# Machine-learning estimates for known or invented materials (not first-principles results)

formula  functional  remark  electron barrier [eV]
1L-ZrNCl/Rh(111)  ML-r²SCAN+rVV10 with HSE06 band edges  this method failed a lab check  0.3
1L-BiOI/NbS$_2$  ML-r²SCAN+rVV10 with HSE06 band edges  this method failed a lab check  1.3
1L-HfS$_2$/Mo(111)  ML-r²SCAN+rVV10 with HSE06 band edges  this method failed a lab check  0.4
1L-α-In$_2$Se$_3$ (tetrahedral In down)/Ag(110)  ML-r²SCAN+rVV10 with HSE06 band edges  this method failed a lab check  0.1
monolayer Bi2Se3 on Ta2Se  ML-r²SCAN+rVV10 with HSE06 band edges  this method failed a lab check  -0.8
1L-WSSe (S side down)/TiS$_2$  ML-r²SCAN+rVV10 with HSE06 band edges  this method failed a lab check  1.7
monolayer Bi2Se3 on Pd(111)  ML-r²SCAN+rVV10 with HSE06 band edges  this method failed a lab check  -0.5
1L-PtSe$_2$/Y(0001)  ML-r²SCAN+rVV10 with HSE06 band edges  this method failed a lab check  1.2
monolayer MoSi2N4 on AuAl2(111)  ML-r²SCAN+rVV10 with HSE06 band edges  this method failed a lab check  0.4
1L-GeSe/HfTe$_2$  ML-r²SCAN+rVV10 with HSE06 band edges  this method failed a lab check  1.6
1L-ZrSe$_2$/Sb(01$\bar{1}$2)  ML-r²SCAN+rVV10 with HSE06 band edges  this method failed a lab check  0.2
monolayer PdSe2 on AuAl2(111)  ML-r²SCAN+rVV10 with HSE06 band edges  this method failed a lab check  0.9
1L-PtSe$_2$/Au(111)  ML-r²SCAN+rVV10 with HSE06 band edges  this method failed a lab check  0.8
monolayer PdSe2 on NiSi2(110)  ML-r²SCAN+rVV10 with HSE06 band edges  this method failed a lab check  1.0
1L-α-In$_2$Se$_3$ (tetrahedral In down)/HfN(100)  ML-r²SCAN+rVV10 with HSE06 band edges  this method failed a lab check  0.0
monolayer PtSe2 on Pd(111)  ML-r²SCAN+rVV10 with HSE06 band edges  this method failed a lab check  1.2